These notes report only estimates from a machine-learned model of what the named methods would give, not calculations or measurements. Some random noise has been added.

Here the work of adhesion (energy per area to part the interface into relaxed surfaces, leaving the impurity where the energy is lower) for CrB-type niobium monoboride (010) coated with Al3Sc(111), with 3.2e14 atoms/cm² of oxygen at the boundary (remark: this method has passed no lab check, and failed one on pairs that react) is given by ML-predicted r2SCAN+rVV10 as 3.1 J m⁻².
The ML-predicted r2SCAN+rVV10 number for the relaxed work of separation (impurity left on the energetically preferred surface) of the ruthenium(0001)-on-rhombohedral perovskite-type lanthanum aluminate (10-14) interface carrying 3.3e14 atoms/cm² of boron (remark: this method failed a lab check: a work of adhesion's change between two substrates) is about 1.8 J m⁻².
For bismuth substituting for Si at the interface of titanium digermanide on silicon(111) (remark: an idealized interface), ML-predicted r²SCAN gives the minimum segregation energy (interface minus semiconductor interior, at the most favourable site) as -0.5 eV.
Here the binding energy (positive if they attract) (between neutral defects) for a pair made of an Al interstitial and Bi at the O position in ordered Hf0.5Zr0.5O2 (Pc, ordered arrangement of the alloy atoms) is given by ML-predicted HSE06 as 1.3 eV.
Next is carbon substituting for Si at the interface of silicon(001) with an overlayer of YIr (remark: an idealized interface), where ML-predicted r²SCAN puts the segregation energy (final minus initial energy as the dopant leaves the semiconductor interior for the best interface site) at -0.1 eV.
ML-predicted HSE06 pair binding energy for an added sodium atom on top of the layer as a nearest neighbour of the molybdenum adatom in 1L molybdenum disulfide (remark: all defects neutral): about 1.33 eV.
